Estimated by a model fitted to DFT

Q: What does ML-HSE06 give for a Be_Hf substitution paired with a vacant O site in monoclinic HfO2 (space group P21/c)?
A: The pair binding energy for a Fermi level at mid-gap is 2.28 eV.

Task: estimate the ML-HSE06 result for Zr on the Ga site next to a C atom at an interstitial site in wurtzite GaN (remark: shallow levels aren't counted).
Answer: thermodynamic +2/+1 level above the valence band 1.2 eV

Q: What does ML-estimated HSE06 give for a complex of Be at a Si site and a Ga_C substitution in 3C-SiC (remark: shallow levels aren't counted)?
A: The ε(+1/0) measured down from the conduction band edge is 1.55 eV.

Q: What does ML-estimated HSE06 give for Ta in place of one Al atom next to a Mn atom at an interstitial site in theta-Al2O3 (space group C2/m)?
A: The pair binding energy at total charge +4 is -1.73 eV.

Task: estimate the ML-HSE06 result for the Nb_B substitutional defect next to the As-on-N substitution in cubic BN (remark: shallow levels aren't counted).
Answer: +2/+1 charge-state transition energy above the VBM 2.72 eV

Q: What does estimated HSE06 give for a nearest-neighbor pair of a Zn atom occupying a Si site and substitutional Sc on the Si sublattice in α-quartz SiO2?
A: The complex binding energy for total charge +1 is 1.48 eV.

Task: estimate the ML-predicted HSE06 result for the 1NN complex of a single F atom replacing O with a single Sb atom replacing Ga in β-Ga2O3.
Answer: binding energy (positive if they attract) (Fermi level at the host's own trapped hole's level) -1.06 eV

Q: What does ML-predicted HSE06 give for the nearest-neighbour configuration of O at an interstitial site and one Se atom in place of a host O atom in monoclinic ZrO2 (remark: shallow levels aren't counted)?
A: The +2/0 thermodynamic level (from VBM) is 1.98 eV.

Task: estimate the surrogate HSE06 result for C on Si's site next to interstitial Na in β-Si3N4.
Answer: binding energy (positive if they attract) (between neutral defects) 2.81 eV

Q: What does ML-HSE06 give for N on O's site next to Y on Sc's site in bixbyite Sc2O3 (remark: shallow levels aren't counted)?
A: The transition level below conduction band (+4/+2) is 4.42 eV.

Task: estimate the ML-estimated HSE06 result for a complex of As occupying one C site and one Be atom in an interstitial position at nearest-neighbour separation in cubic diamond (C) (remark: shallow levels aren't counted).
Answer: CBM-referenced depth of ε(0/-1) 0.11 eV

Task: estimate the ML-predicted HSE06 result for the F-on-P substitution as a nearest neighbour of the C-on-Ga substitution in zinc-blende GaP.
Answer: binding energy evaluated at the conduction band's bottom 1.52 eV

Q: What does ML-estimated HSE06 give for Ge on In's site next to interstitial H in zinc-blende InP (space group F-43m)?
A: The pair binding energy for a Fermi level at mid-gap is -0.19 eV.

Task: estimate the surrogate HSE06 result for a complex of platinum substituting for germanium and a hydrogen atom at an interstitial site in SiGe, ordered as zinc blende (the real alloy is random).
Answer: fixed-charge binding energy for Pt_Ge(-1) + H_i(-1) → Pt_Ge–H_i(-2) 0.61 eV

Task: estimate the estimated HSE06 result for P(Se) diffusing via V(Se) in the -1 charge state in ZnSe (space group F-43m) (zinc-blende).
Answer: rate-limiting migration barrier 2.37 eV

Q: What does ML-predicted HSE06 give for Cl at a site normally held by O directly beside the Zn interstitial in wurtzite ZnO (remark: shallow levels aren't counted)?
A: The thermodynamic +3/+1 level above the valence band is 2.31 eV.